1. CsMg2ScSe2S2 [P-3m1], (01-12) surface: ML-r2SCAN ionization potential (IP) 4.84 eV
2. Sr3CaPd2Se6S2 [R-3]: ML-HSE06 predicted band gap 1.05 eV